# Surrogate-model predictions for real and hypothetical materials (not first-principles results)

formula & theory & remark & mass density (ρ) [g/cm^3] \\
\hline
amorphous Fe65Lu35 & ML-r²SCAN & a learned potential made the glass & 9.81 \\
amorphous Zr$_{79}$W$_{13}$Y$_{8}$ & ML-r²SCAN & a learned potential made the glass & 7.50 \\
amorphous Se$_{64}$Zr$_{20}$S$_{16}$ & ML-r2SCAN+rVV10 & a learned potential made the glass & 4.39 \\
amorphous Te$_{41}$Se$_{30}$As$_{18}$Ba$_{11}$ & ML-r2SCAN+rVV10 & a learned potential made the glass & 5.20 \\
amorphous Fe$_{61}$P$_{30}$Ge$_{9}$ & ML-r²SCAN & a learned potential made the glass & 6.75 \\
amorphous Hf$_{0.85}$Lu$_{0.09}$Sr$_{0.06}$O$_{0.33}$N$_{1.04}$ & ML-r2SCAN+rVV10 & a learned potential made the glass & 9.82 \\
amorphous Sc$_{42}$B$_{31}$Hf$_{16}$N$_{11}$ & ML-r²SCAN & a learned potential made the glass & 5.46 \\
amorphous P$_{2}$O$_{5}$-Y$_{2}$O$_{3}$-SiO$_{2}$ (molar ratio 36.1:31.9:31.9) & ML-r2SCAN+rVV10 & a learned potential made the glass & 3.56 \\
amorphous ZnO-Bi$_{2}$O$_{3}$-WO$_{3}$-MgO (molar ratio 63.6:13.6:19.3:3.4) & ML-r2SCAN+rVV10 & a learned potential made the glass & 6.84 \\
amorphous La$_{2}$O$_{3}$-CaO (molar ratio 37.9:62.1) & ML-r2SCAN+rVV10 & a learned potential made the glass & 4.91 \\
amorphous HfO$_{2}$/Ga$_{2}$O$_{3}$-doped B$_{2}$O$_{3}$ (9.5 mol% HfO$_{2}$ and 5.7 mol% Ga$_{2}$O$_{3}$) & ML-r2SCAN+rVV10 & a learned potential made the glass & 2.41 \\
amorphous Si52Se48 & ML-r2SCAN+rVV10 & a learned potential made the glass & 3.20 \\
amorphous S39Ba33Se28 & ML-r2SCAN+rVV10 & a learned potential made the glass & 4.55 \\
amorphous Ca$_{64}$Ti$_{27}$Mg$_{9}$ & ML-r²SCAN & a learned potential made the glass & 2.06 \\
amorphous Sc$_{2}$O$_{3}$/La$_{2}$O$_{3}$-doped GeO$_{2}$ (4.9 mol% Sc$_{2}$O$_{3}$ and 4.4 mol% La$_{2}$O$_{3}$) & ML-r2SCAN+rVV10 & a learned potential made the glass & 4.19 \\
amorphous Te$_{69}$Sn$_{17}$Se$_{14}$ & ML-r2SCAN+rVV10 & a learned potential made the glass & 5.78 \\